At the ML-r²SCAN level, Ga$_2$CuCoSc (space group I-4m2, tetragonal) shows a DOS at the Fermi level of 0.479 per eV per atom. According to ML-r²SCAN, V6MoCr3 (space group P21/m) has a DOS at the Fermi level of 0.98 per eV per atom. At the ML-r²SCAN level, Pd$_2$SiPt (space group P4/mmm, tetragonal) shows a DOS at the Fermi level of 0.187 per eV per atom. According to ML-r²SCAN, SnAg$_5$Mg$_2$ (space group I4/mmm, tetragonal) has a DOS at the Fermi level of 0.269 per eV per atom. According to ML-r²SCAN, Rh$_4$Sn$_2$NiLa$_3$ (space group I-42m, tetragonal) has a DOS at the Fermi level of 0.572 per eV per atom. At the ML-r2SCAN+rVV10 level, AgGe$_5$Te$_6$ (space group C2/m, monoclinic) shows a DOS at the Fermi level of 0.378 per eV per atom. At the ML-r²SCAN level, NiCu2Ta (space group P4/mmm) shows a DOS at the Fermi level of 0.601 per eV per atom. At the ML-r²SCAN level, Zr8Ti3Cd6Fe4Co (space group Pmm2) shows a DOS at the Fermi level of 0.677 per eV per atom. At the ML-r²SCAN level, BiZr$_4$Sb$_3$ (space group Imm2, orthorhombic) shows a DOS at the Fermi level of 0.342 per eV per atom. At the ML-r²SCAN level, Pd$_4$Ag$_3$Cu$_3$Sc$_2$Ba (space group R-3, rhombohedral) shows a DOS at the Fermi level of 0.425 per eV per atom. According to ML-r²SCAN, Ti2AgBi3 (space group P-4m2) has a DOS at the Fermi level of 0.637 per eV per atom. At the ML-r²SCAN level, NiPtZr (space group P-62m, hexagonal) shows a DOS at the Fermi level of 0.476 per eV per atom. At the ML-r2SCAN+rVV10 level, Hf2Sb3Te (space group Pnnm) shows a DOS at the Fermi level of 0.354 per eV per atom. At the ML-r²SCAN level, Ag$_{11}$Cu$_{11}$Sr$_3$Ba$_3$ (space group Imm2, orthorhombic) shows a DOS at the Fermi level of 0.322 per eV per atom. At the ML-r²SCAN level, CaYCu$_{14}$B$_2$Pd$_{12}$ (space group P4mm, tetragonal) shows a DOS at the Fermi level of 0.257 per eV per atom. According to ML-r²SCAN, Ru$_4$NiZr$_5$ (space group R3m, rhombohedral) has a DOS at the Fermi level of 0.319 per eV per atom. According to ML-r²SCAN, YCu4 (space group I4/m) has a DOS at the Fermi level of 0.406 per eV per atom. At the ML-r²SCAN level, BiGa$_2$Sc$_8$ (space group C2/m, monoclinic) shows a DOS at the Fermi level of 0.74 per eV per atom. At the ML-r²SCAN level, Ca9YMg2Co3Ni6 (space group Fdd2) shows a DOS at the Fermi level of 0.592 per eV per atom. At the ML-r²SCAN level, Zn$_4$Al$_4$Mg$_3$La$_5$Ba$_2$ (space group R3, rhombohedral) shows a DOS at the Fermi level of 0.560 per eV per atom. According to ML-r²SCAN, Mg2HfNi9 (space group R-3m) has a DOS at the Fermi level of 0.77 per eV per atom. According to ML-r2SCAN+U, La4Ni3O10 (space group Cmce) has a DOS at the Fermi level of 0.087 per eV per atom. At the ML-r²SCAN level, Au$_4$Ru$_2$Zn$_3$ (space group C2/m, monoclinic) shows a DOS at the Fermi level of 0.386 per eV per atom. According to ML-r²SCAN, YHf44B90 (space group Cmmm) has a DOS at the Fermi level of 0.141 per eV per atom.